| Compound | Symmetry | System | Method | Remark | Formation energy with Fermi level in mid gap [eV] |
|---|---|---|---|---|---|
| Cu3NbTe4 | P-43m, #215 | Ni_Cu center, in the growth that favours it most | ML-r²SCAN+rVV10 with HSE06 band edges | further charges may be stable | 0.6 |